These calculated values have been blurred a little, so none is exact.

Approximate r2SCAN with HSE06 band edges puts the hole barrier for Ho deposited on ZnSe(001) (remark: this method failed a lab check: a barrier's change between two contacts on one III–V crystal; this method failed a lab check: a barrier's change between two nitrides or other such compounds on Si or Ge; 4f levels left out) at 2.47 eV.
When hexagonal WN(10-10)/monoclinic HfSe3(001) (remark: this method failed a lab check: a barrier's change between two metals on one substrate) is treated with approximate r2SCAN+rVV10 with HSE06 band edges, the hole barrier is 0.66 eV.
The approximate r2SCAN with HSE06 band edges hole barrier for Ca on ZnO(000-1) (remark: this method failed its lab check) is about 2.7 eV.
We consider ZrSi2-type HfGe2(021)/tetragonal AlGaAs2(112) [zincblende (110)] (remark: this method failed a lab check: a barrier's change between two metals on one substrate), for which the approximate r2SCAN+rVV10 with HSE06 band edges hole barrier is about 1.15 eV.
